Calculated results with some random noise added

* alpha-quartz SiO₂ (No. 154), defect pair of a Zr-for-Si substitution and a N-for-O substitution: approximate HSE06 hybrid DFT donor level (+/0) below Ec 6.05 eV
* 4H-SiC (P63mc), Cl on C's site next to vanadium (V, which isn't a vacancy) on Si's site: approximate HSE06 hybrid DFT acceptor level (0/−) below Ec -0.21 eV
* CuAu-I ordered In₀.₅Ga₀.₅As, defect pair of the Ga vacancy and the As vacancy, alloy in an ordered configuration: approximate HSE06 hybrid DFT (remark: at or just beyond a band edge in HSE06) donor level (+/0) below Ec 0.4 eV
* AlN (aluminum nitride), defect pair of a N self-interstitial and an O-for-N substitution: approximate HSE06 hybrid DFT (remark: O_N–N_i(+2) is lower with its parts further apart; the host may rearrange around O_N–N_i(+2); the host may rearrange around O_N–N_i(+1)) double donor level (2+/+) below Ec 4.89 eV
* monoclinic HfO2 (P21/c), Ca on Hf's site next to Mg on Hf's site: approximate HSE06 hybrid DFT (remark: the host may rearrange around Ca_Hf–Mg_Hf(0); the host may rearrange around Ca_Hf–Mg_Hf(-2)) transition level (0/2−) below Ec 4.35 eV
* MgO (magnesium oxide), defect pair of the O vacancy and a B-for-Mg substitution: approximate HSE06 hybrid DFT (remark: B_Mg–v_O can rearrange into a lower defect) acceptor level (0/−) below Ec 0.6 eV
* wurtzite GaN (P63mc), Fe on Ga's site next to In on Ga's site: approximate HSE06 hybrid DFT donor level (+/0) below Ec 2.99 eV
* ordered Hf₀.₅Zr₀.₅O₂ (No. 7), defect pair of a Si-for-Hf substitution and a N-for-O substitution, alloy in an ordered configuration: approximate HSE06 hybrid DFT transition level (2+/−) below Ec 3.69 eV
* rutile SnO2 (P42/mnm), Al on Sn's site next to Ga on Sn's site: approximate HSE06 hybrid DFT double acceptor level (−/2−) below Ec 1.43 eV